Properties predicted by machine learning for materials that may not exist:

| Formula | Symmetry | Case | Theory | Remark | Result |
|---|---|---|---|---|---|
| SrHfO₃/Ba₀.₅Pb₀.₅TiO₃ heterostructure, (001) orientation, at the in-plane lattice constant of BaTiO₃ | - | - | an ML model of a dielectric-dependent hybrid + spin-orbit coupling | this method failed a lab check | valence-band offset (SrHfO₃ minus Ba₀.₅Pb₀.₅TiO₃) -1.37 eV |
| Si(110) with a Ti₂Cu₃ overlayer, with Pt segregated at the interface | - | - | ML-r2SCAN with HSE06 band edges | this method failed a lab check | n-type SBH 0.53 eV |
| InP/In0.125Ga0.875As0.75Sb0.25 on GaAs(001) | - | - | ML-HSE06 + spin-orbit coupling | this method failed a lab check | valence-band offset (InP minus In₀.₁₂₅Ga₀.₈₇₅As₀.₇₅Sb₀.₂₅) -0.72 eV |
| SrCN2 | R-3m | (01-18) surface | ML-r²SCAN | - | E_surf 0.50 J/m^2 |
| c-BN(001) with a Pt₃Pb overlayer | - | - | ML-r2SCAN with HSE06 band edges | this method failed a lab check | n-type SBH 3.49 eV |
| AlP(001) with an YPt₂ overlayer | - | - | ML-r2SCAN with HSE06 band edges | this method failed a lab check | n-type SBH 0.50 eV |
| Ca₈Co₃B₁₆Ir₁₂Rh | C2 | - | ML-r²SCAN | - | bulk modulus B 169 GPa |
| VSe₂ contact to monolayer PbI₂ | - | - | ML-r2SCAN+rVV10 with HSE06 band edges | this method failed a lab check | n-type SBH 0.95 eV |